Estimated by a model fitted to DFT

compound; method; separation work [J/m²]
TaMoN(001) on a HfSiS(001) substrate; estimated r2SCAN+rVV10; 1